CaGeN(010) surface in C2/m by ML-DFT-r2SCAN → work function Φ 3.37 eV
HfHg5As4(100) surface in C2/m by ML-r2SCAN+rVV10 → work function Φ 4.52 eV